Surrogate-model predictions

monoclinic HfO2 (P21/c), Al on Hf's site next to Cu on Hf's site
functional: surrogate HSE06
remark: shallow levels aren't counted
ε(1−/2−) − E<sub>v</sub>: 1.41 eV

monoclinic ordered Hf<sub>0.5</sub>Zr<sub>0.5</sub>O<sub>2</sub> (No. 7), Mn-Mg pair (Mn<sub>Zr</sub>–Mg<sub>Hf</sub>), atomically ordered alloy
functional: ML-HSE06
E<sub>b</sub> (> 0 is attractive) for Mg<sub>Hf</sub><sup>2-</sup> + Mn<sub>Zr</sub><sup>3-</sup> -> (Mg<sub>Hf</sub>–Mn<sub>Zr</sub>)<sup>5-</sup>: -0.74 eV

zircon-type hafnium silicate, Ru<sub>i</sub> migration, 3+ charge state
functional: estimated HSE06
migration barrier: 1.52 eV

C (Fd-3m), As migration by the interstitial mechanism, diamond-cubic, charge +1
functional: estimated HSE06
migration barrier: 4.03 eV

rutile tin dioxide, W-Ti pair (W<sub>Sn</sub>–Ti<sub>Sn</sub>)
functional: ML-estimated HSE06
remark: shallow levels aren't counted
ε(2+/1+) − E<sub>v</sub>: 2.3 eV

zinc-blende silicon carbide, vanadium atom occupying a C lattice site next to a Be atom occupying a Si lattice site
functional: estimated HSE06
E<sub>b</sub> (> 0 is attractive) for neutral pair from neutral constituents: 4.07 eV

alpha-gallium nitride, Ti-C pair (Ti<sub>Ga</sub>–C<sub>N</sub>)
functional: ML-HSE06
E<sub>b</sub> (> 0 is attractive) for neutral pair from neutral constituents: 2.82 eV

rutile titanium dioxide, W<sub>i</sub> migration, 3+ charge state
functional: ML-HSE06
migration barrier: 1.83 eV

c-silicon, Li-H pair (Li<sub>i</sub>–H<sub>i</sub>)
functional: ML-HSE06
E<sub>b</sub> (> 0 is attractive) for H<sub>i</sub><sup>1+</sup> + Li<sub>i</sub><sup>1+</sup> -> (H<sub>i</sub>–Li<sub>i</sub>)<sup>2+</sup>: -0.31 eV

GaSb (F-43m), Li migration by the vacancy mechanism, zinc-blende, on Ga's site, paired with a vacancy of Ga, charge +1
functional: ML-estimated r2SCAN
migration barrier: 1.21 eV

α-tin monoxide (No. 129), Ba-As pair (Ba<sub>Sn</sub>–As<sub>O</sub>)
functional: surrogate HSE06
E<sub>b</sub> (> 0 is attractive) for As<sub>O</sub><sup>1-</sup> + Ba<sub>Sn</sub><sup>0</sup> -> (As<sub>O</sub>–Ba<sub>Sn</sub>)<sup>1-</sup>: -0.04 eV

beta-gallium oxide, Na-S pair (Na<sub>i</sub>–S<sub>O</sub>)
functional: ML-predicted HSE06
remark: shallow levels aren't counted
ε(5+/3+) − E<sub>v</sub>: 0.88 eV

zinc-blende boron nitride, Na-Se pair (Na<sub>i</sub>–Se<sub>N</sub>)
functional: estimated HSE06
remark: shallow levels aren't counted
ε(1+/0) − E<sub>v</sub>: 5.05 eV

θ-alumina, Cu-C pair (Cu<sub>i</sub>–C<sub>O</sub>)
functional: ML-estimated HSE06
remark: shallow levels aren't counted
ε(1+/0) − E<sub>v</sub>: 3.27 eV

hexagonal lanthanum oxide, Ni<sub>i</sub> migration, 1+ charge state
functional: surrogate HSE06
migration barrier: 0.64 eV

monoclinic IGZO (No. 10), F-La pair (F<sub>i</sub>–La<sub>Ga</sub>), atomically ordered alloy
functional: ML-HSE06
E<sub>b</sub> (> 0 is attractive) for La<sub>Ga</sub><sup>0</sup> + F<sub>i</sub><sup>0</sup> -> (La<sub>Ga</sub>–F<sub>i</sub>)<sup>0</sup>: 0.76 eV